compound; space group; system; theory; remark; result
ordered Fe3Si0.5Ge0.5; Pbam; -; ML-r²SCAN; without LO-TO splitting; highest-frequency Γ mode without LO–TO splitting 351 cm^-1
LaB6(111) (Pm-3m)/NaTmS2(10-14) (R-3m) junction; -; -; ML-r²SCAN+rVV10; this method failed a lab check; interface separation energy 0.66 J/m2
amorphous As46Se31S23; -; -; ML-r²SCAN; a learned potential made the glass; static relative permittivity 10.4
Ca2NiF6(103) slab; I4/mmm; from the bulk band edges; ML-HSE06; -; VBM depth below vacuum 8.69 eV
Tl2TiSe3(001) slab; P21/m; -; ML-r²SCAN; -; VBM depth below vacuum 4.27 eV
C14H16Co2F6N6O8P2(100) slab; C2/m; from the bulk band edges; ML-r²SCAN+rVV10; -; VBM depth below vacuum 4.84 eV
KAg2GaF6; P21/c; -; ML-HSE06; -; clamped-ion dielectric permittivity ε(∞) 2.33
In0.6875Al0.3125P0.625Sb0.375/InAsP (P content 31.25%) interface on a (001) InAs substrate; -; -; ML-HSE06 + SOC; this method failed a lab check; valence band discontinuity ΔEv (positive if higher in In0.6875Al0.3125P0.625Sb0.375) 0.19 eV
La2Ni4Ir3Rh; Pmm2; Ni hopping between interstitial positions, path: the easiest; ML-r²SCAN on a learned potential's paths; -; migration energy barrier 0.75 eV
Rh3SbTe2(10-12) slab; P63/mmc; -; ML-r²SCAN+rVV10; -; γ_surf 0.89 J/m2
SrTiO3(100) (Pm-3m) on YCuS2(100) (Pnma); -; -; ML-r²SCAN+rVV10 with HSE06 band edges; -; valence band discontinuity ΔEv (positive if higher in SrTiO3) -2.43 eV
Sr3Ag4In2; C2/m; -; ML-r²SCAN; -; intraband plasma frequency 3.54 eV
Cd2Nb2O7; Imma; -; ML-r²SCAN; -; electron effective mass m* 0.49 m0
CsCrS4; P4/nbm; Cs vacancy; ML-r²SCAN+rVV10 with HSE06 band edges; further charges may be stable; ε(0/−1) − Ev 0.47 eV
ThCr2Si2-type NdIr2Si2; -; -; ML-r²SCAN; -; enthalpy of formation -1.15 eV atom⁻¹
Th2PdSb(110) slab; Fm-3m; -; ML-r²SCAN+rVV10; -; electron work function 3.36 eV
CaMnAlO4; Pc; -; ML-r²SCAN; without LO-TO splitting; highest-frequency Γ mode without LO–TO splitting 766 cm^-1
Cs3Bi2SbSe6; C2/m; -; ML-HSE06; -; estimated band gap 1.61 eV
Sr2SiSe4(10-1) slab; P21/m; from the bulk band edges; ML-HSE06; -; VBM depth below vacuum 4.75 eV
a-SrO-Y2O3 (molar ratio 83.7:16.3); -; -; ML-r²SCAN+rVV10; a learned potential made the glass; dens. 4.55 g/cc
Sr2Au6Ga3; R-3c; -; ML-r²SCAN; -; estimated band gap 0.00 eV
Ti3Pt deposited on CdZnTe2(001); -; -; ML-r²SCAN; -; specific interfacial energy 0.43 J/m2
Zn6Ga10Fe3Sn9; P-6m2; -; ML-r²SCAN; -; enthalpy of formation 0.11 eV atom⁻¹
BaLa2Cu; P4/nmm; -; ML-r²SCAN; -; estimated band gap 0.00 eV